{"formula": "(100) Ca4Zn3In4Rh7 surface", "sg": "#221", "xc": "ML-DFT-r2SCAN", "E_vac − E_F [eV]": 3.4}